ML estimates for real and hypothetical materials (not calculations):

With ML-hybrid DFT (HSE06), we obtain for triclinic C30H36N2O2 (space group P-1, triclinic) an estimated band-gap energy of 3.38 eV. With ML-hybrid DFT (HSE06), we obtain for orthorhombic CuDyBaSe3 (space group Cmcm, orthorhombic) (remark: 4f levels left out) an estimated band-gap energy of 1.77 eV. With ML-hybrid DFT (HSE06), we obtain for rhombohedral CaAsF6 (space group R-3, rhombohedral) an estimated band-gap energy of 2.30 eV. With ML-hybrid DFT (HSE06), we obtain for tetragonal RaHCl (space group P4/nmm, tetragonal) an estimated band-gap energy of 4.47 eV.